Estimated by a model fitted to DFT

Compound  Functional  Remark  W_sep [J m⁻²]
Immm Sr2PdO3(001)/R-3m KNdS2(0001) interface  estimated r2SCAN+rVV10  -  0.45
Pm-3m TbHg(111)/Fm-3m Ca(111) interface  estimated r2SCAN+rVV10  -  1.57
P6_3/mmc AuSn(10-10)/Pnma SrSnO3(010) interface  estimated r2SCAN+rVV10  this method failed a lab check: work of separation  1.19
Y(0001) on CoSi(001) (FeSi structure)  estimated r2SCAN+rVV10  this method has passed no lab check, and failed one on pairs that react  3.72
P4/mbm YB4(110)/Fd-3m Ge(111) interface  estimated r2SCAN+rVV10  this method failed a lab check: work of separation  2.91
Pna2_1 BeSiN2(010)/P-3m1 AgScSe2(10-12) interface  estimated r2SCAN+rVV10  -  0.86
Im-3m Ta(110)/P4/mcc TaTe4(100) interface  estimated r2SCAN+rVV10  -  2.1
Pnnm CaCl2(110)/I-42m Cu2HgGeS4(001) interface  estimated r2SCAN+rVV10  -  0.32
Li(110) on GeO2(0001) (quartz structure)  estimated r2SCAN+rVV10  this method failed a lab check: a work of adhesion's change between two substrates  2.35
P6_3/mmc Pt2Si3(0001)/R-3m Bi(01-12) interface  estimated r2SCAN+rVV10  -  1.49
Tl(0001)–InTaO4(−111) interface  estimated r2SCAN+rVV10  this method failed a lab check: a work of adhesion's change between two substrates  0.59
P4/mmm Ba2Nb5O9(001)/I-42d AgInSe2(101) interface  estimated r2SCAN+rVV10  this method failed a lab check: work of separation  1.09
R32 Ni3Se2(10-11)/Fm-3m HfN(100) interface  estimated r2SCAN+rVV10  -  1.91
Cmc21 Sr2Nb2O7(010) on Pmc21 InGaN2(100) [wurtzite (11-20)]  estimated r2SCAN+rVV10  -  0.81
P6_3/mmc Lu(0001)/P3_121 IrGe4(0001) interface  estimated r2SCAN+rVV10  -  3.7
Pmmn Cu3Al(001)/Fm-3m Ag(100) interface  estimated r2SCAN+rVV10  -  2.24
P21/c Co2Al9(001) on Fm-3m PbSe(100)  estimated r2SCAN+rVV10  this method failed a lab check: work of separation  1.17
Ti(0001)–VB(101) interface  estimated r2SCAN+rVV10  this method has passed no lab check, and failed one on pairs that react  4.92
P6_3/mcm Ti5Si3(0001)/Pmn2_1 AgCu2PS4(010) interface  estimated r2SCAN+rVV10  this method failed a lab check: work of separation  2.74
Im-3m Na(100) on R-3m PtCoO2(01-12)  estimated r2SCAN+rVV10  -  1.38
P63/mmc Cd(10-10) on P63/mmc Ti(0001)  estimated r2SCAN+rVV10  -  2.75
Fd-3m HfW2(111)/Fm-3m HfO2(111) interface  estimated r2SCAN+rVV10  this method failed a lab check: work of separation  2.09
I41/amd YSi2(103) on P-3m1 Ti2O(10-10)  estimated r2SCAN+rVV10  -  3.44
Im-3m Li(111)/P6_3/mmc Na3P(0001) interface  estimated r2SCAN+rVV10  this method failed a lab check: work of separation  0.93
P-3m1 Tm2O2S(0001) on R-3m B(10-11)  estimated r2SCAN+rVV10  -  2.56
P6/mmm YGa2(10-11)/P6_3/mcm Sc5Si3(10-10) interface  estimated r2SCAN+rVV10  -  2.36
Ca(001)–polar orthorhombic hafnia-structured HfO2(110) interface  estimated r2SCAN+rVV10  this method failed a lab check: a work of adhesion's change between two substrates  1.55
Cmcm CaPtO3(010)/Pmc2_1 AlGaN2(010) [wurtzite (10-10)] interface  estimated r2SCAN+rVV10  -  1.21
P-6m2 WN(10-10)/P4/mmm MnIr(101) interface  estimated r2SCAN+rVV10  -  3.02
I4/mmm TiGa3(101)/Fm-3m KBr(110) interface  estimated r2SCAN+rVV10  this method failed a lab check: work of separation  0.48
Ima2 Ba2In2O5(100)/I4/mmm Cs2HgO2(001) interface  estimated r2SCAN+rVV10  -  0.81
F-43m TaRuSb(100) on Pm-3m Na3OCl(100)  estimated r2SCAN+rVV10  -  1.72